1. film of La3Nb on Al2O3: ML-r2SCAN (remark: a learned potential made the glass) unrelaxed interfacial separation energy per unit area 3.13 J/m2
2. film of largely disordered BeTi on HfSiO4, with 4.5 interfacial O atoms per nm²: ML-r2SCAN (remark: a learned potential made the glass) unrelaxed interfacial separation energy per unit area 2.57 J/m2
3. Pt3Mn on amorphous HfO2 with 7 O/nm² between them: ML-r2SCAN (remark: a learned potential made the glass) unrelaxed interfacial separation energy per unit area 2.51 J/m2
4. film of crystalline TaC on Al2O3, with 2 interfacial O atoms per nm²: ML-r2SCAN (remark: a learned potential made the glass) unrelaxed interfacial separation energy per unit area 3.17 J/m2
5. film of crystalline MoOs on HfSiO4, with 2 interfacial O atoms per nm²: ML-r2SCAN (remark: a learned potential made the glass) unrelaxed interfacial separation energy per unit area 1.56 J/m2
6. film of MoTi on SiO2: ML-r2SCAN (remark: a learned potential made the glass) unrelaxed interfacial separation energy per unit area 2.83 J/m2
7. film of Bi3Au on HfO2: ML-r2SCAN (remark: a learned potential made the glass) unrelaxed interfacial separation energy per unit area 0.27 J/m2
8. largely disordered LaZn on amorphous Al2O3 with 4.5 O/nm² between them: ML-r2SCAN (remark: a learned potential made the glass) unrelaxed interfacial separation energy per unit area 3.09 J/m2
9. crystalline Ta3YN4 on amorphous HfSiO4: ML-r2SCAN (remark: a learned potential made the glass) unrelaxed interfacial separation energy per unit area 1.22 J/m2
10. film of largely disordered Hf3Ni on HfO2, with 2 interfacial O atoms per nm²: ML-r2SCAN (remark: a learned potential made the glass) unrelaxed interfacial separation energy per unit area 4.05 J/m2
11. PtSr on amorphous HfSiO4 with 2 O/nm² between them: ML-r2SCAN (remark: a learned potential made the glass) unrelaxed interfacial separation energy per unit area 1.94 J/m2
12. film of BiSc on SiO2: ML-r2SCAN (remark: a learned potential made the glass) unrelaxed interfacial separation energy per unit area 0.76 J/m2
13. Mo3Ag on amorphous Al2O3: ML-r2SCAN (remark: a learned potential made the glass) unrelaxed interfacial separation energy per unit area 1.13 J/m2
14. film of crystalline InN on HfO2: ML-r2SCAN (remark: a learned potential made the glass) unrelaxed interfacial separation energy per unit area 1.81 J/m2
15. film of crystalline VZrN2 on HfO2: ML-r2SCAN (remark: a learned potential made the glass) unrelaxed interfacial separation energy per unit area 2.11 J/m2
16. film of Ir3Pd on Al2O3: ML-r2SCAN (remark: a learned potential made the glass) unrelaxed interfacial separation energy per unit area 1.24 J/m2
17. film of crystalline CoSc on HfSiO4, with 7 interfacial O atoms per nm²: ML-r2SCAN (remark: a learned potential made the glass) unrelaxed interfacial separation energy per unit area 2.40 J/m2
18. film of In3V on HfO2, with 2 interfacial O atoms per nm²: ML-r2SCAN (remark: a learned potential made the glass) unrelaxed interfacial separation energy per unit area 1.54 J/m2
19. film of crystalline AgHf on HfO2: ML-r2SCAN (remark: a learned potential made the glass) unrelaxed interfacial separation energy per unit area 3.04 J/m2
20. Au3Zn on amorphous ZrO2: ML-r2SCAN (remark: a learned potential made the glass) unrelaxed interfacial separation energy per unit area 0.90 J/m2
21. film of crystalline WN on HfSiO4: ML-r2SCAN (remark: a learned potential made the glass) unrelaxed interfacial separation energy per unit area 1.38 J/m2
22. largely disordered PtSc on amorphous HfO2 with 7 O/nm² between them: ML-r2SCAN (remark: a learned potential made the glass) unrelaxed interfacial separation energy per unit area 4.00 J/m2
23. film of crystalline Ti3Tl on HfO2, with 4.5 interfacial O atoms per nm²: ML-r2SCAN (remark: a learned potential made the glass) unrelaxed interfacial separation energy per unit area 3.48 J/m2
24. largely disordered NiTl on amorphous HfO2 with 7 O/nm² between them: ML-r2SCAN (remark: a learned potential made the glass) unrelaxed interfacial separation energy per unit area 2.03 J/m2
25. film of Fe3Ir on Al2O3, with 4.5 interfacial O atoms per nm²: ML-r2SCAN (remark: a learned potential made the glass) unrelaxed interfacial separation energy per unit area 2.14 J/m2
26. film of crystalline IrW on HfSiO4, with 4.5 interfacial O atoms per nm²: ML-r2SCAN (remark: a learned potential made the glass) unrelaxed interfacial separation energy per unit area 1.45 J/m2
27. film of AuLu on ZrO2: ML-r2SCAN (remark: a learned potential made the glass) unrelaxed interfacial separation energy per unit area 3.43 J/m2
28. film of W3Ti on Al2O3: ML-r2SCAN (remark: a learned potential made the glass) unrelaxed interfacial separation energy per unit area 2.98 J/m2
29. film of crystalline IrC on HfO2: ML-r2SCAN (remark: a learned potential made the glass) unrelaxed interfacial separation energy per unit area 1.90 J/m2
30. largely disordered Tl3Hf on amorphous Al2O3 with 2 O/nm² between them: ML-r2SCAN (remark: a learned potential made the glass) unrelaxed interfacial separation energy per unit area 1.99 J/m2
31. film of crystalline Al3Ba on Al2O3, with 7 interfacial O atoms per nm²: ML-r2SCAN (remark: a learned potential made the glass) unrelaxed interfacial separation energy per unit area 2.19 J/m2
32. film of largely disordered IrCo on HfO2: ML-r2SCAN (remark: a learned potential made the glass) unrelaxed interfacial separation energy per unit area 1.97 J/m2